A fitted model's guesses for materials that may not exist (not first-principles results)

Ba2SbO2SI (space group P21/m, No. 11)
functional: ML-r2SCAN+rVV10
estimated band gap: 3.02 eV

Ca4Ga9Ag3Au8 (space group P4/mmm, No. 123)
functional: ML-DFT-r2SCAN
estimated band gap: 0.00 eV

Sb4Pt2Ni5 (space group I4mm, No. 107)
functional: ML-DFT (LDA)
estimated band gap: 0.00 eV

Ba4Zr3Tl (space group Pmm2, No. 25)
functional: ML-DFT-r2SCAN
estimated band gap: 0.00 eV